| compound | method | remark | separation work [J m⁻²] |
|---|---|---|---|
| Im-3m Mo(110) on F-43m AlSb(110), fit 2 | ML-r2SCAN+rVV10 | this method failed a lab check | 2.53 |
| rhombohedral KYS2(0001)/cubic gallium arsenide (110) | ML-r2SCAN+rVV10 | this method failed a lab check | 0.22 |
| orthorhombic nickel monosilicide (001)/orthorhombic potassium triselenide (100), fit 2 | ML-r2SCAN+rVV10 | this method failed a lab check | 1.31 |
| trigonal BaMg2As2(0001)/hexagonal boron nitride (0001) | ML-r2SCAN+rVV10 | this method failed a lab check | 0.35 |